Surrogate-model predictions

Mg on Hf's site next to interstitial F in polar orthorhombic HfO2 was studied in surrogate HSE06, where its binding energy (positive if they attract) (Mg_Hf(-2) + F_i(-1) → Mg_Hf–F_i(-3)) equals 0.05 eV.
O at an interstitial site paired with substitutional La on the Hf site at nearest-neighbour distance in Hf0.5Zr0.5O2 in hafnia's polar orthorhombic form, with Hf and Zr in alternate (001) planes was studied in surrogate HSE06, where its binding energy (positive if they attract) (La_Hf(-1) + O_i(-2) → La_Hf–O_i(-3)) equals 0.35 eV.
Within ML-predicted HSE06, a complex of O on the C site and interstitial C in C (Fd-3m) is found to have a stabilization energy of the pair in O_C(+1) + C_i(0) → O_C–C_i(+1) of 4.61 eV.
Within surrogate HSE06, the C_Se-Cl_i pair in bulk 2H-WSe2 is found to have a binding energy of the neutral pair of 2.02 eV.
Within estimated HSE06, B on Ga's site next to F on As's site in zinc-blende GaAs is found to have a binding energy in the neutral charge state of 0.47 eV.
A nearest-neighbor pair of an Au atom occupying a Si site and Al replacing a Si atom in zinc-blende SiC was studied in estimated HSE06, where its binding energy for Al_Si(-1) + Au_Si(-2) → Al_Si–Au_Si(-3) equals -0.74 eV.
Sc on Al's site next to Si on Al's site in zinc-blende AlAs (F-43m) was studied in ML-predicted HSE06, where its binding energy, neutral complex from neutral partners equals 0.05 eV.
Within surrogate HSE06, Al on B's site next to K on B's site in h-BN (P63/mmc) is found to have a pair binding energy for a Fermi level at mid-gap of 0.87 eV.
The Pd_Si substitutional defect in the first coordination shell of Cu at an interstitial site in c-Si was studied in estimated HSE06, where its binding energy of the neutral pair equals 1.05 eV.
A V_Si vacancy next to an extra, interstitial Be atom in α-quartz SiO2 was studied in ML-predicted HSE06, where its binding energy (positive if they attract) (v_Si(0) + Be_i(+2) → v_Si–Be_i(+2)) equals 1.32 eV.
Interstitial Cu next to interstitial H in alpha-Al2O3 (R-3c) was studied in surrogate HSE06, where its binding energy of the 0 complex equals 1.27 eV.
Within surrogate HSE06, a Na_In substitution paired with a W atom occupying an In site in bixbyite In2O3 is found to have a binding energy (positive if they attract) (Fermi level at mid-gap) of 2.49 eV.
Within ML-estimated HSE06, the first-neighbour pair formed by Te substituting for O and one O atom in an interstitial position in monoclinic ZrO2 is found to have a fixed-charge binding energy (q = +6) of 1.55 eV.
Within ML-HSE06, a nearest-neighbor pair of an Y_Sc substitution and Al in place of one Sc atom in bixbyite Sc2O3 is found to have a pair binding energy for a Fermi level at the conduction band's bottom of 0.18 eV.
One Mo atom in place of a host Ga atom directly beside F occupying one O site in β-Ga2O3 was studied in ML-predicted HSE06, where its Fermi-level-dependent binding energy at the conduction band's bottom equals 0.07 eV.
Within ML-estimated HSE06, one Fe atom in an interstitial position as a nearest neighbour of the Ti vacancy in rutile (TiO2) is found to have a binding energy, neutral complex from neutral partners of 4.52 eV.
Within surrogate HSE06, a single Al atom replacing Ge immediately neighbouring the Br-on-O substitution in rutile GeO2 is found to have a binding energy, neutral complex from neutral partners of 4.11 eV.
A complex of one Ca atom in place of a host Mg atom and a single N atom replacing O at nearest-neighbour separation in B1 MgO was studied in ML-estimated HSE06, where its binding energy (positive if they attract) (Ca_Mg(0) + N_O(+1) → Ca_Mg–N_O(+1)) equals 0.11 eV.
The nearest-neighbour configuration of substitutional S on the N site and Mn substituting for Ga in wurtzite GaN was studied in surrogate HSE06, where its binding energy (positive if they attract) (between neutral defects) equals 2.45 eV.
The Te_O substitutional defect paired with a single Na atom replacing Zn at nearest-neighbour distance in wurtzite ZnO was studied in ML-predicted HSE06, where its neutral-state association energy equals 1.43 eV.
Within ML-HSE06, Nb substituting for Zn paired with the Ga vacancy in crystalline InGaZnO4, with Ga and Zn ordered in rows is found to have a binding energy of the neutral pair of 6.34 eV.
A nearest-neighbor pair of a vacant La site and Li substituting for La in hexagonal La2O3 was studied in ML-HSE06, where its energy gain upon Li_La(-2) + v_La(-1) → Li_La–v_La(-3) equals 0.46 eV.
One Cl atom in place of a host P atom next to substitutional Be on the Ga site in zinc-blende GaP was studied in surrogate HSE06, where its energy released by the reaction Be_Ga(-1) + Cl_P(0) → Be_Ga–Cl_P(-1) equals 0.55 eV.
A complex of Li at a B site and a C_i interstitial in zinc-blende BAs was studied in surrogate HSE06, where its binding energy (attraction positive) for Li_B(0) + C_i(+2) → Li_B–C_i(+2) equals 1.72 eV.